Estimated by a model fitted to DFT

monoclinic HfO2, Mn_Hf-K_i complex by ML-estimated HSE06 → binding energy of the complex formed via Mn_Hf(-2) + K_i(+1) → Mn_Hf–K_i(-1) 1.14 eV
quartz (SiO2) (P3221), Ba_Si-F_O pair by estimated HSE06 → binding energy (positive if they attract) (Fermi level at the valence band's top) 1.16 eV
InGaAs2, Pd_int carrying total charge +2, ordered zinc-blende by ML-HSE06 → migration barrier 0.54 eV
In2O3, Cr atom at an interstitial site, q = +2, bixbyite by ML-predicted r2SCAN → migration enthalpy 1.16 eV
w-AlN, As_N-Hf_Al pair by surrogate HSE06 (remark: shallow levels aren't counted) → +1/0 thermodynamic level (from VBM) 4.57 eV
Y3Al5O12 (Ia-3d), Sc migration by the interstitial mechanism, garnet, charge +3 by ML-estimated r2SCAN → rate-limiting migration barrier 1.27 eV
alpha-Al2O3 (R-3c), Ag on Al's site next to Mg on Al's site by ML-predicted HSE06 → binding energy (positive if they attract) (Fermi level at mid-gap) -0.84 eV
wurtzite GaN, one Y atom in place of a host Ga atom and an interstitial Cl atom on neighbouring sites by ML-estimated HSE06 (remark: shallow levels aren't counted) → +1/0 charge-state transition energy above the VBM 2.3 eV